# ML estimates for materials that may not exist (not calculations)

ML-r²SCAN+rVV10 run on amorphous Si65Fe35 oxide (remark: a learned potential made the glass) finished: Young's modulus = 62 GPa
ML-r²SCAN+rVV10 run on La₂SeBr₂ (space group P-3m1, No. 164) finished: bulk modulus = 27 GPa
ML-r²SCAN+rVV10 run on Ba₄SrAg₆Se₆S₂ (space group P-1, No. 2) finished: mean lattice thermal conductivity with one isotope of each element at 300 K by the Boltzmann equation in r2SCAN = 0.6 W/(m K)
ML-r2SCAN run on PdTe on Si(111), with segregated Ti finished: interface energy = 0.0 J/m²
ML-r²SCAN+rVV10 run on Sc₅Si₂AgHg₂Se₆ (space group P6₃mc, No. 186), (10-10)-oriented surface finished: surface energy = 0.8 J/m²
ML-r²SCAN with HSE06 band edges run on In₄Sn₃O₁₂ (space group P1, No. 1), Ga(Sn) center (remark: further charges may be stable) finished: transition level above valence band (0/-1) = 1.2 eV
ML-rev-vdW-DF2 run on NbV₃S₈ (space group Cm, No. 8) finished: energy of formation = -1.0 eV per atom
ML-r2SCAN run on amorphous cobalt-niobium-boron (67 at.% Co, 9 at.% Nb and 24 at.% B) (remark: a learned potential made the glass; the modulus is about 15% above a fully relaxed glass's) finished: Young's modulus = 194 GPa
ML-r²SCAN+rVV10 with HSE06 band edges run on 1L InSe on a Mo(110) electrode (remark: this method failed a lab check) finished: electron barrier = 1.0 eV
ML-r²SCAN+rVV10 run on 1L WSSe (S side down) on an Au(111) electrode finished: unrelaxed work of separation = 0.6 J/m²
ML-r²SCAN+rVV10 run on NaLiTcBr₆ (space group P-31c, No. 163) finished: energy of formation = -1.1 eV per atom
ML-r²SCAN+rVV10 run on BaRaLuGeN (space group P21/m), at 300 K finished: isotopically pure lattice thermal conductivity = 1.7 W/(m K)